Estimates, from a fitted model

For each compound: ML-estimated θ_D [K]; ML-estimated compression modulus [GPa]
Ni12Yb2As7 | 327 150
RhBi3V | 121 57
Ga12Cr2Zr5 | 372 110
V2GeO4 | 509 150
C2/m PdPTe2.6Sn0.4 | 172 36
Cr0.3CuMo0.7S2 | 282 90
W3Si | 435 300
Ga4CoLa | 330 90